1. Pt4SnBi2Sb in I4/mmm: ML-r2SCAN+rVV10 elastic stiffness constant C66 57.2 GPa
2. OsMg₂ in Fddd, #70: ML-r²SCAN elastic stiffness constant C66 55.7 GPa
3. Y₃ScO₆ in Cmc2₁, #36: ML-r2SCAN+U elastic stiffness constant C66 45.8 GPa
4. Hf4Ga2O in I4/mmm: ML-r²SCAN elastic stiffness constant C66 96.8 GPa
5. TaTiO5 in C2/c: ML-r2SCAN+U elastic stiffness constant C66 42.5 GPa
6. Nb₄Si₃ in I4/mcm, #140: ML-r²SCAN elastic stiffness constant C66 129.9 GPa
7. Ra₆Sb₂RuO₁₅ in P4/mmm, #123: ML-r²SCAN elastic stiffness constant C66 46.0 GPa
8. V₄Fe₃Cu₃S₈O₈ in P-1, #2: ML-r²SCAN elastic stiffness constant C66 29.4 GPa
9. RbCO₂Cl₄ in C2/c, #15: ML-r²SCAN elastic stiffness constant C66 5.9 GPa
10. BaCaSnO₄ in P4₂/mbc, #135: ML-r²SCAN elastic stiffness constant C66 67.9 GPa
11. Sr₂Sn₃Au₂ in C2/m, #12: ML-r²SCAN elastic stiffness constant C66 21.2 GPa
12. Ca₂AuIn in Amm2, #38: ML-r²SCAN elastic stiffness constant C66 27.7 GPa
13. Sc₃PtGa₁₂ in P4/mmm, #123: ML-r²SCAN elastic stiffness constant C66 38.7 GPa
14. Ba₃GaSi₃Ag₃O₁₃ in P-1, #2: ML-r²SCAN elastic stiffness constant C66 31.2 GPa
15. K₃MnN₃ in C2/m, #12: ML-r²SCAN elastic stiffness constant C66 16.8 GPa
16. EuVP₂O₇ in P-1, #2: ML-r2SCAN+U elastic stiffness constant C66 48.7 GPa